| Compound | Symmetry | System | Functional | Remark | Result |
|---|---|---|---|---|---|
| Ta₈₇W₉Co₄ glass | - | - | ML-DFT (r2SCAN) | a learned potential made the glass | ρ 15.9 g/cm3 |
| V₄CrCuSe₈(021) | P1̄ | - | an ML model of the study of adsorption in HSE06+D4 (starting from r2SCAN+rVV10's structures) | - | HSE06-D4 Ead of O 0.5 eV |
| CaSiF₆(101̄1) | R3̄ | from the bulk band edges | ML-hybrid DFT (HSE06) | - | E_vac − E_VBM 11.1 eV |
| gold(001) bonded to sodium oxide (111) | - | - | ML-r2SCAN+rVV10 with HSE06 band edges | - | Schottky barrier to the conduction band 2.6 eV |
| amorphous Ge₅₅As₁₈Se₂₇ | - | - | ML-DFT (r2SCAN) | a learned potential made the glass | static dielectric constant 21 |
| Cu₂CdSnTe₄(101)/zinc germanium nitride (010) heterointerface | - | - | ML-r2SCAN+rVV10 with HSE06 band edges | - | valence band step from the substrate to the film 1.7 eV |
| NbW2C3 | P-6m2 | - | ML-DFT-PBEsol | - | bulk modulus 362 GPa |
| BaNiO2 | Cmcm | N on O's site | ML-hybrid DFT (HSE06) | further charges may be stable | (0/-1) defect level above the top of the valence band 1.4 eV |
| TaNbAg₂B₂O₉ | C2/m | - | ML-DFT (r2SCAN) | - | static dielectric constant ε0 29 |
| TaV₁₄W | Cmmm | - | ML-DFT (r2SCAN) | - | ΔHf 0.0 eV per atom |
| Zr | P6₃/mmc | silicon dissolved at low concentration | ML-DFT (r2SCAN) | - | heat of solution ΔH_sol from the pure element -1.0 eV |
| YPaSn2Ru4Se12 | C2/m | interstitial H, in the growth that favours it most | ML-r2SCAN with HSE06 band edges | further charges may be stable | E_form (EF at midgap) 1.3 eV |
| vanadium(110) contact on silver metagermanate (011) | - | - | ML-r2SCAN+rVV10 with HSE06 band edges | this method failed a lab check | Schottky barrier to the conduction band -0.1 eV |
| InGa₂N₃ | Cmc2₁ | - | ML-HSEsol | - | ε∞ 5.7 |
| Sr24Ge8Se24S7O | Pbca | - | ML-r2SCAN+rVV10 | - | predicted band gap 1.6 eV |
| Ce3CdAlS7 | P63 | - | ML-DFT (r2SCAN) | - | shear modulus 28 GPa |